These calculated values have been blurred a little, so none is exact

1. theta-Al2O3 in C2/m, Mg on Al's site next to a vacancy of Al: approximate HSE06 (remark: Mg_Al–v_Al can rearrange into a lower defect) pair binding energy (isolated defects minus complex) for (Mg_Al–v_Al)′ from Mg_Al′ + v_Al× -0.02 eV
2. zinc-blende GaP in F-43m, Te on P's site next to a vacancy of Ga: approximate HSE06 (remark: v_Ga can rearrange into a lower defect) pair binding energy (isolated defects minus complex) for (Te_P–v_Ga)′′ from Te_P• + v_Ga′′′ 1.86 eV
3. GaAs, Cu_Ga–Mg_Ga center: approximate HSE06 pair binding energy (isolated defects minus complex) for Fermi energy at mid-gap -0.62 eV
4. 4H-SiC in P63mc, #186, C_Si–H_i center: approximate HSE06 pair binding energy (isolated defects minus complex) for (C_Si–H_i)• from C_Si× + H_i• 1.29 eV
5. HfO2 in Pca21, Sc on Hf's site next to interstitial H: approximate HSE06 pair binding energy (isolated defects minus complex) for (Sc_Hf–H_i)× from Sc_Hf′ + H_i• 0.34 eV